Estimates for ideal, clean interfaces

Within ML-r2SCAN+rVV10, the hexagonal NbB2(0001)/B35 CoSn(0001) interface is found to have a work of separation of 5.37 J/m². the tetragonal LaCuOSe(100)/rhombohedral RbTbS2(10-14) interface was studied in ML-r2SCAN+rVV10, where its work of separation equals 1 J/m². the hexagonal YSi2(10-10)/tetragonal Ti4O5(100) interface was studied in ML-r2SCAN+rVV10, where its work of separation equals 1.89 J/m². the monoclinic ZrTe3(10-1)/orthorhombic MoO3(100) interface was studied in ML-r2SCAN+rVV10 (remark: this method failed a lab check: work of separation), where its work of separation equals 0.55 J/m².